Estimates for ideal, clean interfaces

1. cubic MgCu₂(110)/hexagonal Zr(0001): surrogate r2SCAN+rVV10 ideal work of separation 3.28 J/m2
2. Pm-3m NdCd(111) on Pm-3m SrTiO3(100): surrogate r2SCAN+rVV10 (remark: this method failed a lab check: work of separation) ideal work of separation 2.31 J/m2